## LaLu0.75Y0.25O3–KNbO3 heterointerface on LaSc0.5Lu0.5O3(001)
an ML model of a dielectric-dependent hybrid + spin-orbit coupling results
remark: this method failed a lab check
valence band step from KNbO3 to LaLu0.75Y0.25O3: -0.03 eV

## β-AlIn0.5Ga0.5O3–β-Al0.5In0.5GaO3 heterointerface on β-Al0.25Ga1.75O3(010)
an ML model of a dielectric-dependent hybrid + spin-orbit coupling results
remark: this method failed a lab check
valence band step from β-Al0.5In0.5GaO3 to β-AlIn0.5Ga0.5O3: -0.25 eV

## LaAl0.5Ga0.5O3–Na0.5Ag0.5TaO3 heterointerface on K0.5Ag0.5TaO3(001)
an ML model of a dielectric-dependent hybrid + spin-orbit coupling results
remark: this method failed a lab check
valence band step from Na0.5Ag0.5TaO3 to LaAl0.5Ga0.5O3: -0.32 eV

## β-Al0.5Ga1.5O3/β-Al0.75In0.25GaO3 on β-Al0.25In0.25Ga1.5O3(001)
an ML model of a dielectric-dependent hybrid + spin-orbit coupling results
remark: this method failed a lab check
valence band step from β-Al0.75In0.25GaO3 to β-Al0.5Ga1.5O3: 0.08 eV

## K0.5Ag0.5Nb0.5Sb0.5O3–SrZrO3 heterointerface on SrZr0.25Hf0.75O3(001)
an ML model of a dielectric-dependent hybrid + spin-orbit coupling results
remark: this method failed a lab check
valence band step from SrZrO3 to K0.5Ag0.5Nb0.5Sb0.5O3: 0.54 eV

## β-Al0.25In0.25Ga1.5O3–β-Al1.25In0.5Ga0.25O3 heterointerface on β-Al0.5Ga1.5O3(−201)
an ML model of a dielectric-dependent hybrid + spin-orbit coupling results
remark: this method failed a lab check
valence band step from β-Al1.25In0.5Ga0.25O3 to β-Al0.25In0.25Ga1.5O3: 0.01 eV

## SrZr0.5Ti0.5O3–Sr0.5Ca0.5SnO3 heterointerface on CaZr0.75Ti0.25O3(001)
an ML model of a dielectric-dependent hybrid + spin-orbit coupling results
remark: this method failed a lab check
valence band step from Sr0.5Ca0.5SnO3 to SrZr0.5Ti0.5O3: 0.55 eV

## β-Al0.75In0.5Ga0.75O3/β-Al0.25In0.25Ga1.5O3 on β-Ga2O3(010)
an ML model of a dielectric-dependent hybrid + spin-orbit coupling results
remark: this method failed a lab check
valence band step from β-Al0.25In0.25Ga1.5O3 to β-Al0.75In0.5Ga0.75O3: 0.03 eV

## PbTiO3/NaTa0.75Nb0.25O3 on SrTiO3(001)
an ML model of a dielectric-dependent hybrid + spin-orbit coupling results
remark: this method failed a lab check
valence band step from NaTa0.75Nb0.25O3 to PbTiO3: 1.41 eV

## SrZr0.25Ti0.75O3–CaSnO3 heterointerface on LaScO3(001)
an ML model of a dielectric-dependent hybrid + spin-orbit coupling results
remark: this method failed a lab check
valence band step from CaSnO3 to SrZr0.25Ti0.75O3: 0.86 eV

## SrSnO3–SrSn0.25Ti0.75O3 heterointerface on PbSnO3(001)
an ML model of a dielectric-dependent hybrid + spin-orbit coupling results
remark: this method failed a lab check
valence band step from SrSn0.25Ti0.75O3 to SrSnO3: -0.71 eV

## CaZrO3–Ba0.5Sr0.5ZrO3 heterointerface on SrTiO3(001)
an ML model of a dielectric-dependent hybrid + spin-orbit coupling results
remark: this method failed a lab check
valence band step from Ba0.5Sr0.5ZrO3 to CaZrO3: 0.01 eV

## KTaO3–La0.5Y0.5Al0.5Sc0.5O3 heterointerface on La0.5Bi0.5GaO3(001)
an ML model of a dielectric-dependent hybrid + spin-orbit coupling results
remark: this method failed a lab check
valence band step from La0.5Y0.5Al0.5Sc0.5O3 to KTaO3: -0.11 eV

## BaSn0.5Ge0.5O3–NaNbSe3 heterointerface on Ba0.5Pb0.5TiO3(001)
an ML model of a dielectric-dependent hybrid + spin-orbit coupling results
remark: this method failed a lab check
valence band step from NaNbSe3 to BaSn0.5Ge0.5O3: -0.40 eV

## LaInO3/BiScO3 on BiYO3(001)
an ML model of a dielectric-dependent hybrid + spin-orbit coupling results
remark: this method failed a lab check
valence band step from BiScO3 to LaInO3: -0.53 eV

## Sr0.5Pb0.5TiO3/LaAl0.5Sc0.5O3 on KTaO3(001)
an ML model of a dielectric-dependent hybrid + spin-orbit coupling results
remark: this method failed a lab check
valence band step from LaAl0.5Sc0.5O3 to Sr0.5Pb0.5TiO3: 1.02 eV

## K0.5Ag0.5NbO3–CaSn0.5Ge0.5O3 heterointerface on LaAl0.5Lu0.5O3(001)
an ML model of a dielectric-dependent hybrid + spin-orbit coupling results
remark: this method failed a lab check
valence band step from CaSn0.5Ge0.5O3 to K0.5Ag0.5NbO3: 0.94 eV

## La0.5Bi0.5Al0.75Sc0.25O3–CaHfO3 heterointerface on CaZr0.5Ge0.5O3(001)
an ML model of a dielectric-dependent hybrid + spin-orbit coupling results
remark: this method failed a lab check
valence band step from CaHfO3 to La0.5Bi0.5Al0.75Sc0.25O3: 0.61 eV

## β-Al0.5In0.5GaO3–β-Al0.75In0.25GaO3 heterointerface on β-Ga2O3(010)
an ML model of a dielectric-dependent hybrid + spin-orbit coupling results
remark: this method failed a lab check
valence band step from β-Al0.75In0.25GaO3 to β-Al0.5In0.5GaO3: 0.20 eV

## LaLuO3–BaSnO3 heterointerface on NaNbO3(001)
an ML model of a dielectric-dependent hybrid + spin-orbit coupling results
remark: this method failed a lab check
valence band step from BaSnO3 to LaLuO3: 1.27 eV

## La0.5Bi0.5LuO3–NaSbO3 heterointerface on LaAlO3(001)
an ML model of a dielectric-dependent hybrid + spin-orbit coupling results
remark: this method failed a lab check
valence band step from NaSbO3 to La0.5Bi0.5LuO3: 2.23 eV

## La0.5Bi0.5InO3–Ba0.5Pb0.5Sn0.5Ti0.5O3 heterointerface on La0.5Bi0.5InO3(001)
an ML model of a dielectric-dependent hybrid + spin-orbit coupling results
remark: this method failed a lab check
valence band step from Ba0.5Pb0.5Sn0.5Ti0.5O3 to La0.5Bi0.5InO3: 0.29 eV

## Ba0.5Ca0.5HfO3–Ba0.5Pb0.5Sn0.5Ti0.5O3 heterointerface on PbHfO3(001)
an ML model of a dielectric-dependent hybrid + spin-orbit coupling results
remark: this method failed a lab check
valence band step from Ba0.5Pb0.5Sn0.5Ti0.5O3 to Ba0.5Ca0.5HfO3: -0.74 eV

## β-Al1.25In0.25Ga0.5O3–β-AlIn0.5Ga0.5O3 heterointerface on β-In0.5Ga1.5O3(010)
an ML model of a dielectric-dependent hybrid + spin-orbit coupling results
remark: this method failed a lab check
valence band step from β-AlIn0.5Ga0.5O3 to β-Al1.25In0.25Ga0.5O3: -0.04 eV

## β-Ga2O3–β-Al0.25In0.5Ga1.25O3 heterointerface on β-Al0.75Ga1.25O3(010)
an ML model of a dielectric-dependent hybrid + spin-orbit coupling results
remark: this method failed a lab check
valence band step from β-Al0.25In0.5Ga1.25O3 to β-Ga2O3: -0.21 eV

## AgNbO3–PbTiO3 heterointerface on BiAl0.75Ga0.25O3(001)
an ML model of a dielectric-dependent hybrid + spin-orbit coupling results
remark: this method failed a lab check
valence band step from PbTiO3 to AgNbO3: -0.21 eV

## La0.5Bi0.5Al0.5Sc0.5O3–AgTa0.25Sb0.75O3 heterointerface on Ca0.5Pb0.5Zr0.5Sn0.5O3(001)
an ML model of a dielectric-dependent hybrid + spin-orbit coupling results
remark: this method failed a lab check
valence band step from AgTa0.25Sb0.75O3 to La0.5Bi0.5Al0.5Sc0.5O3: 0.10 eV

## SrHf0.25Ti0.75O3–La0.5Bi0.5Lu0.5Y0.5O3 heterointerface on LaScO3(001)
an ML model of a dielectric-dependent hybrid + spin-orbit coupling results
remark: this method failed a lab check
valence band step from La0.5Bi0.5Lu0.5Y0.5O3 to SrHf0.25Ti0.75O3: -0.77 eV

## β-Ga2O3–β-Al1.5Ga0.5O3 heterointerface on β-Ga2O3(001)
an ML model of a dielectric-dependent hybrid + spin-orbit coupling results
remark: this method failed a lab check
valence band step from β-Al1.5Ga0.5O3 to β-Ga2O3: 0.28 eV

## Sr0.5Ca0.5TiO3/KTaO3 on Ba0.5Ca0.5HfO3(001)
an ML model of a dielectric-dependent hybrid + spin-orbit coupling results
remark: this method failed a lab check
valence band step from KTaO3 to Sr0.5Ca0.5TiO3: 0.30 eV

## Ba0.5Pb0.5Hf0.5Sn0.5O3–YInO3 heterointerface on LaScO3(001)
an ML model of a dielectric-dependent hybrid + spin-orbit coupling results
remark: this method failed a lab check
valence band step from YInO3 to Ba0.5Pb0.5Hf0.5Sn0.5O3: 0.04 eV

## BiAl0.75Sc0.25O3/La0.5Y0.5ScO3 on PrScO3(001)
an ML model of a dielectric-dependent hybrid + spin-orbit coupling results
remark: this method failed a lab check
valence band step from La0.5Y0.5ScO3 to BiAl0.75Sc0.25O3: 0.69 eV